# Predictions of a model fitted to DFT for possibly hypothetical materials (not first-principles results)

[ML-r2SCAN with HSE06 band edges] pentatungsten trisilicide/InGaP2 (001) interface (remark: this method failed a lab check): φBn = 0.83 eV
[ML-HSE06+SOC] ZnSe0.9375S0.0625/Al0.25Ga0.75As0.0625P0.9375 interface on ZnSe(001) (remark: this method failed a lab check): valence band discontinuity ΔEv (positive if higher in the first layer) = -0.50 eV
[ML-HSE06+SOC] GaSb0.4375As0.5625/GaP0.0625As0.9375 interface on InP(001) (remark: this method failed a lab check): valence band discontinuity ΔEv (positive if higher in the first layer) = 0.19 eV
[ML-r2SCAN] Cr (space group Im-3m), dilute Sc solute: dissolution energy from the elemental solute = 1.50 eV
[ML-r2SCAN] UAlGe2 (space group P4/mmm, tetragonal): incompressibility = 92 GPa
[ML-r2SCAN] (0001)-oriented Cs3U2NpS9 surface (space group P-3m1, trigonal), from the bulk band edges: IP = 4.46 eV
[ML-r2SCAN] PdSn4 on c-BN(110): specific interfacial energy = 3.46 J/m^2
[ML-r2SCAN+rVV10] CuAl4As3Te2 (space group I-4m2, tetragonal): average lattice thermal conductivity κL at room temperature without isotope scattering (Boltzmann transport equation, r2SCAN) = 15.0 W m-1 K-1